Mo3SiC in No. 63 by ML-r²SCAN -> interband part of Im ε(ω) at a photon energy of 0.75 eV 60
YMgSn2 in No. 121 by ML-r²SCAN -> interband part of Im ε(ω) at a photon energy of 0.75 eV 37.7
Mn3Fe2Cu6Pd16 in No. 44 by ML-r²SCAN -> interband part of Im ε(ω) at a photon energy of 0.75 eV 55
Zr3BaAl8 in No. 160 by ML-r²SCAN -> interband part of Im ε(ω) at a photon energy of 0.75 eV 42.3